Machine-learning estimates, not calculations

formula & theory & remark & result \\
\hline
TiGe$_{2}$(010) [Fddd] deposited on AlP(111)A [F$\bar{4}$3m] & ML-predicted r2SCAN+rVV10 & this method failed a lab check: work of separation & separation work 1.5 J/m^2 \\
In(101)/ZnTiO$_{3}$(10$\bar{1}$4) (ilmenite type) & ML-predicted r2SCAN+rVV10 & this method failed a lab check: a work of adhesion's change between two substrates & ideal work of separation (W$_{sep}$) 0.6 J/m^2 \\
I4/m Nb5Te4(100) on P21/c Pb2O3(10-2) & ML-predicted r2SCAN+rVV10 & this method failed a lab check: work of separation & separation work 0.7 J/m^2 \\
ZrSiSe(001) [P4/nmm] deposited on V$_{3}$Sn(111) [Pm$\bar{3}$n] & ML-predicted r2SCAN+rVV10 & - & separation work 1.5 J/m^2 \\